Estimated by a model fitted to DFT

formula  symmetry  system  method  result
ZnO  P63mc  migration of interstitial niobium, wurtzite, charge +3  ML-predicted r2SCAN  long-range migration barrier 1.17 eV
AlN  P63mc  substitutional Br on the N sublattice diffusing with a N vacancy, q = +3, wurtzite  estimated r2SCAN  diffusion barrier 4.55 eV